Machine-learning estimates, not calculations

When the complex formed by a substitutional P impurity at the C site and a substitutional S impurity at the Si site in 4H-CSi (space group P63mc, hexagonal) is calculated with estimated HSE, the pair binding energy for P(C)^+1 + S(Si)^+1 -> (P(C)-S(Si))^+2 (> 0 is attractive) is -0.04 eV.
We ran ML-estimated HSE on the complex formed by an interstitial Cr atom and an interstitial Na atom in Si-I and found that its pair binding energy for Cr(i)^0 + Na(i)^+1 -> (Cr(i)-Na(i))^+1 (> 0 is attractive) is 0.3 eV.